A fitted model's guesses for materials that may not exist (not calculations):

Calculations on orthorhombic Ba6Mg2Zn7Te3S9 (space group Cmc21, orthorhombic) with ML-r²SCAN shifted to the HSE06 gap yield a birefringence at 589 nm of 0.087. With ML-r²SCAN shifted to the HSE06 gap, we obtain for triclinic YCuMgSe3 (space group P-1, triclinic) a birefringence at 589 nm of 0.181. Calculations on C5H4BrIO3 (space group Pna21) with ML-r²SCAN+rVV10 shifted to the HSE06 gap yield a birefringence at 589 nm of 0.31. With ML-r²SCAN+rVV10 shifted to the HSE06 gap, we obtain for monoclinic LiKSnCl4 (space group P21/m, monoclinic) a birefringence at 589 nm of 0.082. With ML-r²SCAN shifted to the HSE06 gap, we obtain for Rb2Pu(VO4)2 (space group P-3) a birefringence at 589 nm of 0.026. Calculations on trigonal Na5PaCr2Ag2O12 (space group P3m1, trigonal) with ML-r²SCAN shifted to the HSE06 gap yield a birefringence at 589 nm of 0.058. Calculations on monoclinic RaAgBiTe3 (space group P21/m, monoclinic) with ML-r²SCAN shifted to the HSE06 gap + SOC yield a birefringence at 589 nm of 0.49. With ML-r²SCAN shifted to the HSE06 gap, we obtain for monoclinic Tl2Pu2O7 (space group C2/c, monoclinic) a birefringence at 589 nm of 0.229.